Approximate values from a learned model for possibly hypothetical materials (not first-principles results).

Calculations on CdH10Ge8O12 (P-1) with ML-r2SCAN+rVV10 yield a heat of formation of -1.04 eV atom⁻¹.

Calculations on Mg4Au2Sn (R-3m) with ML-r2SCAN meta-GGA yield a heat of formation of -0.39 eV atom⁻¹.